Predictions of a model fitted to DFT for materials that may not exist

Q: What does ML-r2SCAN+rVV10 shifted to the HSE06 gap give for C₁₃H₉AlBCl₆N in P-1?
A: The efficiency of an ideal solar cell 0.5 μm thick by direct absorption is 8.4 %.